Estimates for ideal, clean interfaces

compound & method & remark & W$_{sep}$ [J/m²] \\
\hline
tetragonal Mo$_5$Ge$_3$(100) on top of tetragonal ZrSiS(001) & ML-r2SCAN+rVV10 & - & 1.26 \\
Fm-3m YSb(100) on P63/mmc SrCuAs(0001) & ML-r2SCAN+rVV10 & this method failed a lab check: work of separation & 0.61 \\
monoclinic TaTe$_2$(20$\bar{1}$) on top of B2 TiRe(111) & ML-r2SCAN+rVV10 & - & 2.1 \\
P42/m PdS(001) on Pnnm PtO2(010) & ML-r2SCAN+rVV10 & - & 1.21 \\
body-centered tetragonal In(001) on top of hexagonal Hf(10$\bar{1}$1) & ML-r2SCAN+rVV10 & - & 2.75 \\
orthorhombic InGaN$_2$(100) [wurtzite (11-20)] on top of cubic MgAl$_2$O$_4$(100) & ML-r2SCAN+rVV10 & - & 3.17 \\
cubic CaO(100) on top of rhombohedral KNdTe$_2$(10$\bar{1}$1) & ML-r2SCAN+rVV10 & - & 0.31 \\
cubic Ti$_2$C(100) on top of tetragonal Bi$_2$OS$_2$(001) & ML-r2SCAN+rVV10 & this method failed a lab check: work of separation & 2.48 \\